Estimates for ideal, clean interfaces

crystal	theory	remark	result
V2Se9 (110)/ilmenite-type CaSnO3 (01-12) stack	surrogate r²SCAN+rVV10	-	work of separation per unit area 0.83 J m⁻²
LaRh (111)/TiAlN2 (001) [rock salt (100)] stack	surrogate r²SCAN+rVV10	-	work of separation per unit area 2.04 J m⁻²
B-terminated Mo2B (001) (CuAl2 type) with a TiN (001) overlayer	surrogate r²SCAN+rVV10	this method has passed no lab check, and failed one on pairs that react	interface separation energy 2.23 J m⁻²
Re(0001) on Si-ended W5Si3(110) (W5Si3 structure)	surrogate r²SCAN+rVV10	this method has passed no lab check, and failed one on pairs that react	interface separation energy 4.28 J m⁻²
TiSi2 (010) (Fddd)/AgGaSe2 (110) stack	surrogate r²SCAN+rVV10	this method failed a lab check: work of separation	work of separation per unit area 1.26 J m⁻²
N-terminated Ti3AlN (111) (antiperovskite type) with a CuAu (101) overlayer	surrogate r²SCAN+rVV10	this method has passed no lab check, and failed one on pairs that react	interface separation energy 2.44 J m⁻²
Cmcm SnSe(010) on Pm-3m BaSnO3(100)	surrogate r²SCAN+rVV10	-	work of separation per unit area 1.16 J m⁻²
NiAl(110) on C-ended Ti3AlC(111) (antiperovskite structure)	surrogate r²SCAN+rVV10	this method has passed no lab check, and failed one on pairs that react	interface separation energy 3.67 J m⁻²
P4/mmm FePt(101) on Fddd RuGa2(111)	surrogate r²SCAN+rVV10	this method failed a lab check: work of separation	work of separation per unit area 2.92 J m⁻²
R-3 CaSnO3(0001) on Fd-3m Co3O4(111)	surrogate r²SCAN+rVV10	-	work of separation per unit area 1.82 J m⁻²
Pnma TiSi(210) on Pbca HfO2(001)	surrogate r²SCAN+rVV10	this method failed a lab check: work of separation	work of separation per unit area 2.15 J m⁻²
TaB (001)/Ti3B4 (001) stack	surrogate r²SCAN+rVV10	-	work of separation per unit area 4.24 J m⁻²